Approximate values: calculated results with some random noise added.

For the unrelaxed work of separation for the crystalline Ti3Mo–amorphous HfO2 interface, with 7 O/nm² at the interface (remark: a learned potential made the glass), the approximate r²SCAN value is about 2.96 J/m².
If approximate r²SCAN+rVV10 is used for monolayer PtS2 on Nb2CS2, the resulting unrelaxed work of separation is about 0.41 J/m².
Next is the CuZr–amorphous SiO2 interface (remark: a learned potential made the glass), where approximate r²SCAN puts the unrelaxed work of separation at about 1.90 J/m².
Method: approximate r²SCAN; property: unrelaxed work of separation; structure: crystalline TiWN2 on amorphous HfO2 with 2 O/nm² between them (remark: a learned potential made the glass); value: 3.6 J/m².
The unrelaxed work of separation that approximate r²SCAN assigns to the RhZn–amorphous ZrO2 interface (remark: a learned potential made the glass) is about 1.06 J/m².
